Rough figures, taken from calculations and perturbed at random

Calculations on interstitial H next to interstitial H in hexagonal La2O3 in P-3m1 with approximate HSE06 yield an E_c − ε(0/-2) of 1.53 eV.
Calculations on the Li–Li complex (Li_Ga–Li_i) in β-gallia with approximate HSE06 (remark: the host may rearrange around Li_Ga–Li_i(+2)) yield an E_c − ε(+2/+1) of 3 eV.
Calculations on the vacancy–vacancy complex (V_Ca–V_F) in fluorite calcium difluoride with approximate HSE06 yield an E_c − ε(-1/-2) of 0.72 eV.
With approximate HSE06, we obtain for the B–B complex (B_Si–B_Si) in beta-trisilicon tetranitride (remark: the host may rearrange around B_Si–B_Si(0)) an E_c − ε(0/-1) of 4.62 eV.
With approximate HSE06, we obtain for the Cl–N complex (Cl_C–N_C) in 4H-carborundum in #186 an E_c − ε(0/-1) of 0.3 eV.
With approximate HSE06, we obtain for the Mn–Be complex (Mn_Ga–Be_i) in wurtzite gallium(III) nitride in #186 an E_c − ε(+3/+2) of 3.42 eV.
Calculations on the Ga–N complex (Ga_Al–N_O) in theta-aluminium oxide with approximate HSE06 yield an E_c − ε(+1/0) of 5.53 eV.
Calculations on S on O's site next to interstitial H in monoclinic HfO2 in P21/c with approximate HSE06 (remark: S_O–H_i(+5) may not be converged; a level of S_O–H_i may be missing) yield an E_c − ε(+5/+3) of 4.54 eV.
With approximate HSE06, we obtain for the W–Y complex (W_Hf–Y_Hf) in hafnium zirconate (HfZrO4) in #7 (alloy with ordered site occupancy) (remark: some electrons of W_Hf–Y_Hf(-4) may be the host's own) an E_c − ε(-2/-4) of 0.45 eV.
Calculations on C on N's site next to Y on Al's site in wurtzite AlN in P63mc with approximate HSE06 yield an E_c − ε(0/-1) of 3.33 eV.
With approximate HSE06, we obtain for the W vacancy (V_W) in 2H-tungsten(IV) selenide (remark: at or just beyond a band edge in HSE06) an E_c − ε(+1/0) of 1.42 eV.
With approximate HSE06, we obtain for Au on Si's site next to interstitial H in diamond cubic Si in Fd-3m (remark: at or just beyond a band edge in HSE06) an E_c − ε(+2/+1) of 1.18 eV.
With approximate HSE06, we obtain for the Al–Sn complex (Al_C–Sn_C) in carbon (C) in #227 an E_c − ε(+1/0) of 2.33 eV.
With approximate HSE06, we obtain for the N–P complex (N_Te–P_Te) in cubic zinc telluride (remark: the host may rearrange around N_Te–P_Te(+2)) an E_c − ε(+2/-2) of 2.11 eV.
Calculations on the Hf–vacancy complex (Hf_In–V_Zn) in indium gallium zinc oxide (InGaZnO4) in #10 (alloy with ordered site occupancy) with approximate HSE06 (remark: the host may rearrange around Hf_In–v_Zn(+1)) yield an E_c − ε(+1/-1) of 2.38 eV.
With approximate HSE06, we obtain for the Ge–Mg complex (Ge_Si–Mg_Si) in alpha-quartz silicon dioxide in #154 (remark: the host may rearrange around Ge_Si–Mg_Si(+1)) an E_c − ε(+1/0) of 6.38 eV.
With approximate HSE06, we obtain for a vacancy of S next to interstitial H in 2H-WS2 in P63/mmc an E_c − ε(0/-1) of 0.33 eV.
Calculations on the N–N complex (N_O–N_O) in dicopper oxide (Cu2O) in #224 with approximate HSE06 yield an E_c − ε(-1/-2) of 0.32 eV.